Sc on GaN(0001) by ML-r2SCAN with HSE06 band edges (remark: this method failed a lab check) -> electron barrier 1.24 eV
Ba₂CuMoO₆ [#5] by ML-r2SCAN+U -> hole mass 3.7 m_e
Ba₂Ge₅N₈ [#31] by ML-r²SCAN -> shear modulus 74 GPa
largely disordered PbZn on amorphous HfO2 with 4.5 O/nm² between them by ML-r²SCAN (remark: a learned potential made the glass) -> unrelaxed work of separation 2.54 J/m²
K₆Hf₁₂N₁₇ (111̄) [#10] by ML-r²SCAN -> surface energy 0.92 J/m²
monolayer PdS2 on Cu(100) by ML-r2SCAN+rVV10 -> unrelaxed work of separation 1.33 J/m²
NaF(100) on top of MgO(100) by ML-r2SCAN+rVV10 with HSE06 band edges -> valence offset (film less substrate) -3.07 eV
Fm-3m BaSe(100) on R-3m RbTmO2(10-11), fit 2 by ML-r2SCAN+rVV10 with HSE06 band edges (remark: 4f levels left out) -> valence offset (film less substrate) 1.49 eV
amorphous Ga28S51Se21 by ML-r2SCAN+rVV10 (remark: a learned potential made the glass) -> density 3.40 g/cm³
R-3c MgCO3(10-14) on P63/mmc FeBi(10-10) by ML-r2SCAN+rVV10 (remark: this method failed a lab check) -> work of separation 0.27 J/m²
amorphous 52.7Al₂O₃-35.1PbO-12.2SiO₂ (mol%) by ML-r²SCAN (remark: a learned potential made the glass) -> static dielectric constant 10.6
Fe₆₈Si₄B₃P₂₅ metallic glass by ML-r²SCAN (remark: a learned potential made the glass) -> formation energy -0.15 eV/atom